# Learned estimates of DFT results for real and hypothetical materials (not simulated directly)

Crystal & Space group & Case & Method & Tr(κ$_{L}$)/3 of the isotopically pure material at 300 K (BTE, r2SCAN functional) [W m⁻¹ K⁻¹] \\
\hline
magnesium zinc tungsten oxide Mg$_{8}$Zn$_{4}$W$_{3}$O$_{21}$ & P3m1, trigonal & temperature: 300 & ML-r2SCAN & 5.9 \\
CdHgAs$_{3}$P & C2, monoclinic & - & ML-r2SCAN+rVV10 & 1.34 \\